Formula & Symmetry & Functional & Density of states at the Fermi energy [per eV per atom] \\
\hline
La₄Ga₃ & R3̄ & ML-DFT-r2SCAN & 0.98 \\
YGa₂As & P4/mmm & ML-DFT-r2SCAN & 0.343 \\
Ta2MnCr2NiPt2 & Cm & ML-DFT-r2SCAN & 0.478 \\
EuAl₂Si₂ & P3̄m1 & ML-DFT-r2SCAN & 0.304 \\